Surrogate-model predictions (not calculations)

cubic Ba3Sr3TiO8 (space group Fm-3m, cubic) by ML-r2SCAN, quasi-harmonic to first order → mean linear thermal expansion at 300 K by r2SCAN 12.7 10⁻⁶/K